Compound & Symmetry & System & Method & Remark & Result \\
\hline
rhombohedral KDyS$_2$(10$\bar{1}$4) covered by cation-ordered rock-salt Li$_3$NbO$_4$(110) & - & - & ML-r2SCAN+rVV10 & this method failed a lab check & work of separation 0.68 J/m² \\
BaSrIr & F$\bar{4}$3m & - & ML-r2SCAN+rVV10 & - & bulk modulus 36.3 GPa \\
solid solution of tin in silver at a temperature of 900 K & - & - & ML-DFT (r2SCAN) & - & free energy of segregation to grain boundaries -0.13 eV \\
Fe$_6$Co$_5$Tc$_3$N$_4$ & P321 & - & ML-DFT (r2SCAN) & - & bulk modulus 228 GPa \\
Mn$_5$GeTeW$_2$O$_{15}$ & P$\bar{1}$ & - & ML-r2SCAN+U & - & bulk modulus 125 GPa \\
PuLi$_2$N$_2$ & #1 & - & ML-r2SCAN+D4 & - & predicted band gap 0.35 eV \\
Mg7Sc3Ti2Al2V4 & P42/mmc & - & ML-DFT (r2SCAN) & - & phonon-limited resistivity at 300 K 95 μΩ cm \\
Sr3Ge4P6 & P21/m & (10-1) surface, from the bulk band edges & ML-DFT (r2SCAN) & - & ionization energy 3.34 eV \\
Sn(100) on Na2O(111) (antifluorite structure) & - & - & ML-r2SCAN+rVV10 with HSE06 band edges & - & electron barrier 2.13 eV \\
Ga$_{0.875}$Al$_{0.125}$As/Al$_{0.25}$In$_{0.75}$As$_{0.5625}$Sb$_{0.4375}$ heterojunction on a (110) GaAs substrate & - & - & ML-HSE06 + spin-orbit coupling & this method failed a lab check & hole barrier from the first layer into the second -0.88 eV \\
GdHfGe2O8 & I-4m2 & - & ML-DFT (r2SCAN) & - & plasma frequency 1.56 eV \\
amorphous Zn42Sn30Ta28 oxide & - & - & ML-r2SCAN with HSE06's shift & a learned potential made the glass; this method failed a lab check & predicted Tauc gap 3.65 eV \\